Rough figures, taken from calculations and perturbed at random.

Our approximate HSE06 estimate of the binding energy (positive if they attract) (between neutral defects) for a chlorine atom occupying a carbon lattice site complexed with the carbon vacancy in 4H-silicon carbide (P6₃mc) (remark: Cl_C–v_C(0) has rearranged away from the named sites) is about 3.03 eV.
Here the electron barrier for a monolayer WS₂ channel with an a-GaO₁.₂₉N₀.₁₄ dielectric (remark: a learned potential made the glass; this method failed its lab check) is given by approximate r2SCAN with hybrid band edges as about -0.6 eV.
Here the electron barrier for the ScNiSi/Ge(001) interface (remark: this method failed its lab check) is given by approximate r2SCAN with HSE06 band edges as -0.4 eV.
At the approximate HSE06 level, the metastable transition level below conduction band (+2/+1) for a nitrogen atom occupying an oxygen lattice site complexed with the zinc vacancy in zincite (zinc oxide) (remark: N_O–v_Zn can rearrange into a lower defect) is about 1.64 eV.
At the approximate HSE06 level, the metastable transition level below conduction band (+1/0) for an aluminum atom occupying a silicon lattice site complexed with the oxygen vacancy in disilicon dinitride oxide (Si₂N₂O) (Cmc2₁) is about 4.47 eV.
Here the transition level above valence band (+1/0) for an arsenic atom occupying a silicon lattice site complexed with the silicon vacancy in alpha-quartz silica (P3₂21) (remark: As_Si–v_Si(+1) may not be converged) is given by approximate r²SCAN as about 1.4 eV.
Within approximate r2SCAN+rVV10 with HSE06 band edges, the electron barrier from the lower sheet into the upper for PtTe2 on HfSSe (remark: unreliable, as it has next to no gap) comes to 0.7 eV.
Estimated hole barrier from the first layer into the second for Al0.25Ga0.75As0.625P0.375/Al0.25Ga0.75As on GaAs(001) (approximate HSE06 with spin–orbit coupling): -0.29 eV.
Using approximate HSE06, we find that the transition level above valence band (0/-1) for a boron atom occupying a carbon lattice site complexed with a boron atom occupying a silicon lattice site in 4H-silicon carbide is 1.7 eV.
Q: What is the approximate HSE06 with spin–orbit coupling segregation energy from the bulk for Ga for Si in the film (site 20, with 6 Ti and 4 Si as neighbours) at a contact of amorphous Ti0.50Si0.50 on Si, wide sample 3? A: about -0.6 eV.
Modelling Te in place of As at the interface of Al0.25Ga0.75As on GaAs(001) (1.56×10¹⁴ per cm²) with approximate HSE06, one finds that the segregation energy (from the interior of Al0.25Ga0.75As) is 0.0 eV.
The short answer is that the approximate r2SCAN+rVV10 with HSE06 band edges conduction offset (film less substrate) for Fd3̄m C(111) deposited on C2/c PrNbO₄(010) (remark: 4f levels left out) is about 2.86 eV.
The predicted work of separation for P3̄m1 HfS₂(0001) on a C2/m Lu₂Si₂O₇(010) substrate, using approximate r2SCAN+rVV10, is about 0.31 J/m².
